non-crystalline Ti$_{0.56}$Pb$_{0.44}$O$_{1.56}$ by ML-r2SCAN with HSE06's shift (remark: a learned potential made the glass; this method failed a lab check) -> predicted optical band gap E$_{g}$ from the Tauc plot 3.54 eV